Surrogate-model predictions

- cubic AlP(110) on top of orthorhombic perovskite YScO3(001): estimated r²SCAN+rVV10 work of separation 2.16 J/m²
- layered hexagonal MgMoN2(0001) on top of hexagonal Si3N4(10-10): estimated r²SCAN+rVV10 work of separation 3.38 J/m²
- Pt(001) on a C-terminated W2C(110) substrate: estimated r²SCAN+rVV10 (remark: this method has passed no lab check, and failed one on pairs that react) work of separation 3.95 J/m²
- Ga(010) on a B-terminated ScB2(11−21) substrate: estimated r²SCAN+rVV10 (remark: this method has passed no lab check, and failed one on pairs that react) work of separation 2.5 J/m²
- Nb(110) on a LiGaO2(100) substrate: estimated r²SCAN+rVV10 (remark: this method failed a lab check: a work of adhesion's change between two substrates) work of separation 2.43 J/m²
- Y(0001) on a CaF2(111) substrate: estimated r²SCAN+rVV10 (remark: this method failed a lab check: a work of adhesion's change between two substrates) work of separation 0.72 J/m²
- tetragonal TiAl(110) on top of orthorhombic LaScO3(001): estimated r²SCAN+rVV10 (remark: this method failed a lab check: work of separation) work of separation 1.65 J/m²
- rhombohedral Ni3S2(10-11) on top of orthorhombic Cs2Se3(010): estimated r²SCAN+rVV10 (remark: this method failed a lab check: work of separation) work of separation 0.64 J/m²